compound, theory, remark, effective metal work function [eV]
Nb3In/HfO2 stack, ML-DFT-r2SCAN, a learned potential made the glass; this method failed a lab check, 3.86
Os3Lu/Al2O3 stack, ML-DFT-r2SCAN, a learned potential made the glass; this method failed a lab check, 3.74
Pb3Ta on amorphous ZrO2, ML-DFT-r2SCAN, a learned potential made the glass; this method failed a lab check, 4.16
Y3Bi on amorphous SiO2, ML-DFT-r2SCAN, a learned potential made the glass; this method failed a lab check, 3.30
Hf3Pb/HfO2 stack, ML-DFT-r2SCAN, a learned potential made the glass; this method failed a lab check, 3.50
"BaGa/ZrO2 stack, with 4.5 interfacial O atoms per nm²", ML-DFT-r2SCAN, a learned potential made the glass; this method failed a lab check, 3.54
"LaNi/Al2O3 stack, with 2 interfacial O atoms per nm²", ML-DFT-r2SCAN, a learned potential made the glass; this method failed a lab check, 3.22
"crystalline W3Ru/Al2O3 stack, with 2 interfacial O atoms per nm²", ML-DFT-r2SCAN, a learned potential made the glass; this method failed a lab check, 4.53
Bi3W/ZrO2 stack, ML-DFT-r2SCAN, a learned potential made the glass; this method failed a lab check, 4.34
"crystalline Mo3ZrN4/HfO2 stack, with 2 interfacial O atoms per nm²", ML-DFT-r2SCAN, a learned potential made the glass; this method failed a lab check, 4.40
"Y/ZrO2 stack, with 2 interfacial O atoms per nm²", ML-DFT-r2SCAN, a learned potential made the glass; this method failed a lab check, 3.50
"Ga3Ti/Al2O3 stack, with 4.5 interfacial O atoms per nm²", ML-DFT-r2SCAN, a learned potential made the glass; this method failed a lab check, 4.57
PdOs/Al2O3 stack, ML-DFT-r2SCAN, a learned potential made the glass; this method failed a lab check, 4.70
NbTi/HfO2 stack, ML-DFT-r2SCAN, a learned potential made the glass; this method failed a lab check, 3.66
LuW/Al2O3 stack, ML-DFT-r2SCAN, a learned potential made the glass; this method failed a lab check, 3.42
"largely disordered Al3Pb/ZrO2 stack, with 4.5 interfacial O atoms per nm²", ML-DFT-r2SCAN, a learned potential made the glass; this method failed a lab check, 3.56
Cu3Ag on amorphous HfO2, ML-DFT-r2SCAN, a learned potential made the glass; this method failed a lab check, 3.99
largely disordered Lu/Al2O3 stack, ML-DFT-r2SCAN, a learned potential made the glass; this method failed a lab check, 3.31
MoIr/ZrO2 stack, ML-DFT-r2SCAN, a learned potential made the glass; this method failed a lab check, 4.33
Sc3Zr on amorphous ZrO2, ML-DFT-r2SCAN, a learned potential made the glass; this method failed a lab check, 3.60
Hf3Ti on amorphous Al2O3, ML-DFT-r2SCAN, a learned potential made the glass; this method failed a lab check, 3.67
"Hf3Ba/Al2O3 stack, with 7 interfacial O atoms per nm²", ML-DFT-r2SCAN, a learned potential made the glass; this method failed a lab check, 3.05
"crystalline W3Mo/ZrO2 stack, with 7 interfacial O atoms per nm²", ML-DFT-r2SCAN, a learned potential made the glass; this method failed a lab check, 4.20
GaPt/SiO2 stack, ML-DFT-r2SCAN, a learned potential made the glass; this method failed a lab check, 4.31